Surrogate-model predictions

* ZrS$_2$(0001) covered by InSiTe$_3$(0001): surrogate r2SCAN+rVV10 work of separation 0.2 J/m²
* TiB$_2$(10$\bar{1}$2) covered by YAg(110): surrogate r2SCAN+rVV10 work of separation 3.2 J/m²
* TiSi(001) covered by ThTe(110): surrogate r2SCAN+rVV10 work of separation 1.9 J/m²
* Fm-3m Au(111) on P6/mmm SrPd5(0001): surrogate r2SCAN+rVV10 work of separation 2.9 J/m²
* ZrIr$_3$(100) covered by TmMg(100): surrogate r2SCAN+rVV10 work of separation 4.7 J/m²
* Cu$_3$Au(100) covered by Ta$_5$Ge$_3$(110): surrogate r2SCAN+rVV10 work of separation 3.8 J/m²
* W$_5$Si$_3$(101) (W5Si3 structure)/Pd(111) interface: surrogate r2SCAN+rVV10 (remark: this method has passed no lab check, and failed one on pairs that react) work of separation 4.6 J/m²
* LaScO$_3$(001) covered by NaBr(110): surrogate r2SCAN+rVV10 work of separation 1 J/m²
* monoclinic Al$_2$O$_3$(100) covered by ThP(100): surrogate r2SCAN+rVV10 (remark: this method failed a lab check: work of separation) work of separation 0.6 J/m²
* FeSi(100) covered by BaS(100): surrogate r2SCAN+rVV10 work of separation 1.6 J/m²
* R-3m SrSn2As2(0001) on Fm-3m Al(110): surrogate r2SCAN+rVV10 work of separation 0.7 J/m²
* CuGaO$_2$(01$\bar{1}$2) covered by Ba$_2$ZrO$_4$(001): surrogate r2SCAN+rVV10 work of separation 1 J/m²
* Fm-3m Au(111) on Fm-3m CaSe(100): surrogate r2SCAN+rVV10 (remark: this method failed a lab check: work of separation) work of separation 0.8 J/m²
* ZnCN$_2$(110) covered by FePt(100): surrogate r2SCAN+rVV10 (remark: this method failed a lab check: work of separation) work of separation 1.2 J/m²
* LaP(100) covered by GaSb(100): surrogate r2SCAN+rVV10 work of separation 1.2 J/m²
* AgLaOS(102) covered by TaSi$_2$(0001): surrogate r2SCAN+rVV10 (remark: this method failed a lab check: work of separation) work of separation 1.6 J/m²
* P6/mmm FeSn(0001) on P63/mmc VP(10-10): surrogate r2SCAN+rVV10 work of separation 3.1 J/m²
* Ta$_4$AlC$_3$(0001) covered by PtSi(011): surrogate r2SCAN+rVV10 work of separation 3.7 J/m²
* Na$_2$O(110) covered by WS$_2$(0001): surrogate r2SCAN+rVV10 work of separation 0.4 J/m²
* Pd(111) covered by DyH$_2$(111): surrogate r2SCAN+rVV10 work of separation 3.4 J/m²
* Cmcm Y3Ge4(001) on I-42d CuAlSe2(110): surrogate r2SCAN+rVV10 (remark: this method failed a lab check: work of separation) work of separation 1.6 J/m²
* MgAl$_2$C$_2$(10$\bar{1}$1) covered by TmTl(100): surrogate r2SCAN+rVV10 (remark: this method failed a lab check: work of separation) work of separation 2 J/m²
* RbDyO$_2$(0001) covered by NaTmS$_2$(0001): surrogate r2SCAN+rVV10 work of separation 1 J/m²
* Fm-3m Co2FeSi(111) on P-3m1 HfTe2(0001): surrogate r2SCAN+rVV10 work of separation 1.7 J/m²